Estimated by a model fitted to DFT

compound & functional & remark & work of separation [J/m²] \\
\hline
TiB$_2$(10$\bar{1}$1)/Ca$_2$Ge(001) stack & ML-estimated r²SCAN+rVV10 & this method failed a lab check: work of separation & 1.82 \\
Ge(100)/Ge$_3$N$_4$(10$\bar{1}$0) stack & ML-estimated r²SCAN+rVV10 & - & 2.3 \\